Surrogate-model predictions

Task: estimate the ML-estimated DFT-HSE06 result for an O$_\text{i}$-Lu$_\text{Zr}$ pair in monoclinic ZrO$_2$ (space group #14).
Answer: E$_b$ ((Lu$_\text{Zr}$-O$_\text{i}$) (q = +1) formed from Lu$_\text{Zr}$ (q = -1) + O$_\text{i}$ (q = +2), > 0 is attractive) 0.78 eV

Task: estimate the ML-DFT-HSE06 result for interstitial Be next to interstitial vanadium (V, which isn't a vacancy) in 4H-SiC (space group P63mc).
Answer: E$_b$ ((Be$_\text{i}$-vanadium$_\text{i}$) (q = +3) formed from Be$_\text{i}$ (q = +2) + vanadium$_\text{i}$ (q = +1), > 0 is attractive) -0.13 eV

Q: What does estimated DFT-HSE06 give for a K$_\text{i}$-V$_\text{Hf}$ pair in monoclinic HfO$_2$?
A: The E$_b$ ((V$_\text{Hf}$-K$_\text{i}$) (q = -1) formed from V$_\text{Hf}$ (q = -2) + K$_\text{i}$ (q = +1), > 0 is attractive) is 3.04 eV.

Q: What does ML-DFT-HSE06 give for a V$_\text{In}$-I$_\text{P}$ pair in ZB InP?
A: The E$_b$ ((I$_\text{P}$-V$_\text{In}$) (q = +1) formed from I$_\text{P}$ (q = +2) + V$_\text{In}$ (q = -1), > 0 is attractive) is 1.78 eV.

Q: What does surrogate DFT-HSE06 give for a V$_\text{N}$-W$_\text{Ga}$ pair in wurtzite GaN?
A: The E$_b$ ((W$_\text{Ga}$-V$_\text{N}$) (q = +3) formed from W$_\text{Ga}$ (q = +2) + V$_\text{N}$ (q = +1), > 0 is attractive) is -0.38 eV.

Task: estimate the ML-DFT-HSE06 result for a F$_\text{i}$-Zr$_\text{Sn}$ pair in rutile SnO$_2$ (space group #136).
Answer: E$_b$ (Fermi level in the middle of the gap, > 0 is attractive) 0.47 eV

Q: What does ML-estimated DFT-HSE06 give for Te on N's site next to interstitial H in wurtzite AlN (space group P63mc)?
A: The E$_b$ (Fermi level in the middle of the gap, > 0 is attractive) is 0.21 eV.

Task: estimate the ML-predicted DFT-HSE06 result for Si on B's site next to interstitial Cr in BN (space group F-43m).
Answer: E$_b$ ((Si$_\text{B}$-Cr$_\text{i}$) (q = +1) formed from Si$_\text{B}$ (q = +1) + Cr$_\text{i}$ (q = 0), > 0 is attractive) 0.8 eV

Task: estimate the surrogate DFT-HSE06 result for a H$_\text{i}$-Mo$_\text{Si}$ pair in sinoite (Si$_2$N$_2$O).
Answer: E$_b$ ((Mo$_\text{Si}$-H$_\text{i}$) (q = +3) formed from Mo$_\text{Si}$ (q = +2) + H$_\text{i}$ (q = +1), > 0 is attractive) -1.16 eV

Q: What does ML-predicted DFT-HSE06 give for a H$_\text{i}$-Li$_\text{Al}$ pair in rhombohedral LaAlO$_3$ (space group #167)?
A: The E$_b$ (neutral pair from neutral constituents, > 0 is attractive) is 5.41 eV.

Task: estimate the ML-DFT-HSE06 result for Sc on Ga's site next to interstitial vanadium (V, which isn't a vacancy) in zinc-blende GaAs (space group F-43m).
Answer: E$_b$ ((Sc$_\text{Ga}$-vanadium$_\text{i}$) (q = +1) formed from Sc$_\text{Ga}$ (q = 0) + vanadium$_\text{i}$ (q = +1), > 0 is attractive) 0.27 eV

Q: What does surrogate DFT-HSE06 give for a K$_\text{i}$-C$_\text{i}$ pair in C (space group #227)?
A: The E$_b$ ((C$_\text{i}$-K$_\text{i}$) (q = 0) formed from C$_\text{i}$ (q = -1) + K$_\text{i}$ (q = +1), > 0 is attractive) is 3.15 eV.

Task: estimate the estimated DFT-HSE06 result for a N$_\text{i}$-V$_\text{O}$ pair in HfZrO$_4$ (space group #7) (an ordered alloy).
Answer: E$_b$ ((V$_\text{O}$-N$_\text{i}$) (q = +1) formed from V$_\text{O}$ (q = +2) + N$_\text{i}$ (q = -1), > 0 is attractive) 2 eV

Q: What does estimated DFT-HSE06 give for an O$_\text{i}$-C$_\text{O}$ pair in β-Ga$_2$O$_3$?
A: The E$_b$ (Fermi level in the middle of the gap, > 0 is attractive) is 3.11 eV.

Q: What does estimated DFT-HSE06 give for Ga on Zn's site next to interstitial Cr in InGaZnO4 (space group P2/m) (an ordered alloy)?
A: The E$_b$ ((Ga$_\text{Zn}$-Cr$_\text{i}$) (q = +1) formed from Ga$_\text{Zn}$ (q = +1) + Cr$_\text{i}$ (q = 0), > 0 is attractive) is 0.22 eV.

Task: estimate the ML-DFT-HSE06 result for a Fe$_\text{i}$-Sn$_\text{Si}$ pair in diamond cubic Si.
Answer: E$_b$ ((Sn$_\text{Si}$-Fe$_\text{i}$) (q = 0) formed from Sn$_\text{Si}$ (q = 0) + Fe$_\text{i}$ (q = 0), > 0 is attractive) -0.01 eV

Task: estimate the ML-predicted DFT-HSE06 result for a F$_\text{i}$-Ni$_\text{Zn}$ pair in sphalerite ZnSe.
Answer: E$_b$ ((Ni$_\text{Zn}$-F$_\text{i}$) (q = -1) formed from Ni$_\text{Zn}$ (q = 0) + F$_\text{i}$ (q = -1), > 0 is attractive) 0.22 eV

Q: What does ML-DFT-HSE06 give for Br on Te's site next to Nb on Cd's site in zinc-blende CdTe (space group F-43m)?
A: The E$_b$ (neutral pair from neutral constituents, > 0 is attractive) is 0.3 eV.

Q: What does ML-predicted DFT-HSE06 give for an O$_\text{i}$-Cu$_\text{i}$ pair in cubic Y$_2$O$_3$?
A: The E$_b$ (Fermi level in the middle of the gap, > 0 is attractive) is 0.79 eV.

Task: estimate the ML-predicted DFT-HSE06 result for a Ni$_\text{i}$-Sb$_\text{Ge}$ pair in rutile GeO$_2$.
Answer: E$_b$ ((Sb$_\text{Ge}$-Ni$_\text{i}$) (q = +2) formed from Sb$_\text{Ge}$ (q = +1) + Ni$_\text{i}$ (q = +1), > 0 is attractive) -0.48 eV

Q: What does ML-predicted DFT-HSE06 give for a Se$_\text{S}$-O$_\text{S}$ pair in 2H-MoS$_2$ (space group #194)?
A: The E$_b$ (Fermi level at the conduction band minimum, > 0 is attractive) is 0.01 eV.

Task: estimate the ML-estimated DFT-HSE06 result for a Mn$_\text{i}$-K$_\text{Sn}$ pair in alpha-SnO (space group #129).
Answer: E$_b$ (Fermi level at the valence band maximum, > 0 is attractive) 0.97 eV

Task: estimate the surrogate DFT-HSE06 result for As on Ti's site next to Te on O's site in rutile TiO2 (space group P42/mnm).
Answer: E$_b$ (neutral pair from neutral constituents, > 0 is attractive) 0.4 eV

Q: What does ML-predicted DFT-HSE06 give for a Fe$_\text{i}$-N$_\text{O}$ pair in theta-Al$_2$O$_3$?
A: The E$_b$ (Fermi level at the valence band maximum, > 0 is attractive) is -1.4 eV.